Surrogate-model predictions for known or invented materials (not simulated directly).

Calculations on IrTa on an amorphous hafnium silicate substrate with ML-r²SCAN (remark: a learned potential made the glass) yield a work of separation W_sep without relaxation of 2.08 J/m².
Calculations on MgSi on an amorphous hafnium oxide substrate with ML-r²SCAN (remark: a learned potential made the glass) yield a work of separation W_sep without relaxation of 2.44 J/m².
With ML-r²SCAN, we obtain for Cr3V on an amorphous alumina substrate (remark: a learned potential made the glass) a work of separation W_sep without relaxation of 2.68 J/m².
Calculations on cobalt on an amorphous hafnium oxide substrate with ML-r²SCAN (remark: a learned potential made the glass) yield a work of separation W_sep without relaxation of 2.06 J/m².